{"formula": "Nb7Sn21Sr14TaV", "sg": "P4mm, #99", "xc": "ML-r2SCAN meta-GGA", "Debye temperature [K]": 246}
{"formula": "CO2Se", "sg": "P2/c, #13", "xc": "ML-r2SCAN+U", "Debye temperature [K]": 214}
{"formula": "La3P2Sb2Si17", "sg": "Pmm2, #25", "xc": "ML-r2SCAN meta-GGA", "Debye temperature [K]": 421}
{"formula": "AsFO", "sg": "P2_1, #4", "xc": "ML-r2SCAN+rVV10", "Debye temperature [K]": 213}